Estimates for ideal, clean interfaces

Formula & Functional & Remark & Work of separation [J/m²] \\
\hline
cubic LuS(100)/tetragonal TiGa3(001) stack & surrogate r²SCAN+rVV10 & - & 2.48 \\
interface between Nb(110) and NiSi(011) & surrogate r²SCAN+rVV10 & this method has passed no lab check, and failed one on pairs that react & 3.83 \\